Output of a DFT surrogate for real and hypothetical materials.

S1 Sr3 Te2 [No. 164], neutral vacant Sr site, Sr-rich limit
functional: ML-r2SCAN+rVV10
defect formation energy: 6.35 eV

Ca1 Ru2 Ta1 [No. 225], neutral vacant Ta site, Ta-rich limit
functional: ML-r²SCAN
defect formation energy: 3.71 eV

Mg1 Mo1 O6 Y2 [No. 14], neutral vacant Mo site, Mo-rich limit
functional: ML-r²SCAN
defect formation energy: 3.92 eV

K2 Pb2 S3 [No. 15], neutral vacant S site, S-rich limit
functional: ML-r2SCAN+rVV10
defect formation energy: 2.57 eV

S4 Sb1 Sc1 [No. 12], neutral vacant S site, S-rich limit
functional: ML-r2SCAN+rVV10
defect formation energy: 0.86 eV

Al4 Na2 O7 [No. 2], neutral vacant O site, O-rich limit
functional: ML-r²SCAN
defect formation energy: 6.70 eV

Ga2 Ge1 S2 [No. 156], neutral vacant S site, S-rich limit
functional: ML-r2SCAN+D4
defect formation energy: 3.05 eV

I1 O1 Ti4 [No. 109], neutral vacant I site, I-rich limit
functional: ML-r²SCAN
defect formation energy: 2.32 eV